Machine-learning estimates, not calculations

crystal & method & remark & work of separation [J/m²] \\
\hline
Cr$_2$AlC(0001)/Ir(110) stack & ML-r2SCAN+rVV10 & - & 5.84 \\
ZrRh$_3$(111)/LaCu$_2$(0001) stack & ML-r2SCAN+rVV10 & - & 3.45 \\
Re(0001)/Y$_4$C$_5$(100) stack & ML-r2SCAN+rVV10 & - & 2.27 \\
CrB(111)/Ti$_2$O(0001) stack & ML-r2SCAN+rVV10 & - & 5.42 \\
I41/amd Sn(110) on P-3m1 Ho2O2Se(0001) & ML-r2SCAN+rVV10 & this method failed a lab check: work of separation & 0.61 \\
Cu$_2$MgSiSe$_4$(010)/trigonal La$_2$O$_3$(0001) stack & ML-r2SCAN+rVV10 & - & 0.73 \\
NiO(100)/LaCuOS(001) stack & ML-r2SCAN+rVV10 & - & 1.36 \\
Co$_2$AlSi$_2$(01$\bar{1}$1)/CaMg$_2$As$_2$(0001) stack & ML-r2SCAN+rVV10 & this method failed a lab check: work of separation & 1.25 \\